Machine-learning estimates, not calculations

compound  symmetry  case  functional  remark  result
α-Al2O3  R-3c  C on O's site next to a vacancy of Al  ML-estimated HSE06  shallow levels aren't counted  +1/-1 ionization level above the VBM 3.09 eV
germanium  -  B occupying one Ge site and an interstitial C atom on neighbouring sites  ML-predicted HSE06  shallow levels aren't counted  transition level above valence band (0/-1) 0.52 eV
α-quartz SiO2  P3221  Na on Si's site next to interstitial K  ML-HSE06  shallow levels aren't counted  position of the 0/-1 level above the VBM 2.7 eV
wurtzite AlN  -  Ca on Al's site next to La on Al's site  ML-estimated HSE06  shallow levels aren't counted  (0/-1) level measured from the valence band maximum 1.26 eV